compound, space group, functional, hole mass (along c) [m_e]
thallium antimony sulfide, R-3m, ML-r²SCAN+rVV10, 0.160
GaBP2, Cmc21, ML-r²SCAN+rVV10, 0.50
C9H7NS2, P2_1/c, ML-r²SCAN+rVV10, 4.0
LaAgTe2, P2_12_12_1, ML-r²SCAN+rVV10, 0.89
TlCaTa2O6F, Imma, ML-r²SCAN, 3.3
NaMgZnBeScSe5, R3m, ML-r²SCAN+rVV10, 10.5
In2Ga6Si4S15O5, P2, ML-r²SCAN+rVV10, 5.3
Ni4CdO5, I4/m, ML-r²SCAN, 2.31
Cs4RuO4, I4/m, ML-r²SCAN, 18.8
MgScHfN3, Cm, ML-r²SCAN, 0.65
Na2Al2TeS3, C2, ML-r²SCAN+rVV10, 1.37
Sr3PtAl10O20, Pnma, ML-r²SCAN, 4.7
PbAl2S4, P-42m, ML-r²SCAN, 1.41
RbTiON, Pca2_1, ML-r²SCAN, 1.90
TlAl(GeO3)2, R-3, ML-r²SCAN, 1.12
Rb2Li2TiSe4, I-42m, ML-r²SCAN+rVV10, 1.55
LiBaFeF6, P312, ML-r²SCAN+U, 12.2
LiCaAs, Pnma, ML-r²SCAN, 0.68
magnesium zirconate, R-3c, ML-r²SCAN, 1.48
Ti3Al2Ga4S15, Pmm2, ML-r²SCAN+U, 6.3
KNa2SbBr6, R3, ML-r²SCAN+rVV10, 10.7
Li4OF2, I4/mmm, ML-r²SCAN, 5.6
K2Rb2ZnAs2, R-3c, ML-r²SCAN+rVV10, 3.3
CuBiS2, R-3m, ML-r²SCAN, 1.04
Cs3Ni2Br2I5, I4/mmm, ML-r²SCAN+rVV10, 5.5
CdPtO3, Cmcm, ML-r²SCAN, 1.23
RaYNiRuO6, I-4, ML-r²SCAN+U, 6.3
TiGeO3, R-3, ML-r²SCAN+U+rVV10, 0.82
PuNiBr6, P-31m, ML-r²SCAN+U+rVV10, 2.45
La3BeInTe7, P6_3, ML-r²SCAN, 0.52
PtSiS, Pbca, ML-r²SCAN, 0.73
LaB12H12, P31c, ML-r²SCAN, 6.4